Task: estimate the ML-r2SCAN+rVV10 result for amorphous Si51Ta28Ca13B8 oxynitride with 31% N (remark: a learned potential made the glass).
Answer: Young's modulus E 99 GPa

Q: What does ML-r2SCAN with HSE06 band edges give for a substitutional nitrogen impurity at the oxygen site (N_O) in Ca2 O6 W1 Zn1 [Fm-3m] (remark: further charges may be stable)?
A: The (-/0) acceptor level above the valence band is 1.39 eV.

Q: What does an ML model of the study of adsorption in HSE06 (starting from r2SCAN's structures) give for the (0 1 1) surface of nickel monogermanide [Pnma]?
A: The HSE06 ΔE_ads(Cl) is -0.84 eV.

Task: estimate the ML-DFT-r2SCAN result for a-SiO2/a-HfO2 (oxide layer: 50% In + 50% Dy) (remark: a learned potential made the glass; this method failed a lab check; the HfO2 is largely crystalline).
Answer: Vt shift -0.248 V

Q: What does ML-r2SCAN+rVV10 give for the (1 0 5) surface of Hf1 Ra2 S4 [I4/mmm]?
A: The surface energy per unit area is 0.68 J/m^2.

Q: What does ML-DFT-HSE06 give for Mg1 N6 Si3 Zn2 [Pna2_1]?
A: The predicted band-gap energy is 4.95 eV.

Q: What does ML-DFT-r2SCAN give for the (0 0 1) surface of Cu2 Ga2 Hf1 V1 [C2]?
A: The surface energy per unit area is 1.82 J/m^2.

Task: estimate the ML-DFT-r2SCAN result for the (01-12) surface of Nb2 O8 Rb3 Y1 [P-3m1].
Answer: ionization potential 5.72 eV